Estimated by a model fitted to DFT

Crystal	Method	Remark	Work of separation [J/m²]
F-43m AlSb(111)B on P-3m1 CaCd2P2(0001)	surrogate r2SCAN+rVV10	-	1.15
Tl (0001) deposited on SiO2 (001) [P41212]	surrogate r2SCAN+rVV10	this method failed a lab check: work of separation	0.77
Hf2Ge (101) deposited on Mo (110)	surrogate r2SCAN+rVV10	-	4.33
Pb (001)/LaAlO3 (10−10) stack	surrogate r2SCAN+rVV10	this method failed a lab check: a work of adhesion's change between two substrates	0.49
P4/nmm ZrS(001) on Pm-3m LaZn(110)	surrogate r2SCAN+rVV10	-	1.3
LuPd (110) deposited on ZrIr3 (111)	surrogate r2SCAN+rVV10	-	3.93
Os (0001)/LiF (001) stack	surrogate r2SCAN+rVV10	this method failed a lab check: a work of adhesion's change between two substrates	0.51
LaRh (001) deposited on ZrRu (110)	surrogate r2SCAN+rVV10	-	2.75